Estimates for ideal, clean interfaces

hexagonal WN(10-10) deposited on monoclinic SrAl4O7(100) | surrogate r2SCAN+rVV10 (remark: this method failed a lab check: work of separation) | work per unit area to separate the interface into two free surfaces: 0.9 J m⁻²
Fm-3m ScSb(100) on I41/amd BaCu2O2(112) | surrogate r2SCAN+rVV10 (remark: this method failed a lab check: work of separation) | work per unit area to separate the interface into two free surfaces: 1.5 J m⁻²
P63/mmc MoSe2(0001) on P63mc AlN(11-20) | surrogate r2SCAN+rVV10 | work per unit area to separate the interface into two free surfaces: 0.4 J m⁻²
cubic SrPd2(111) deposited on trigonal CaZn2As2(0001) | surrogate r2SCAN+rVV10 (remark: this method failed a lab check: work of separation) | work per unit area to separate the interface into two free surfaces: 1.5 J m⁻²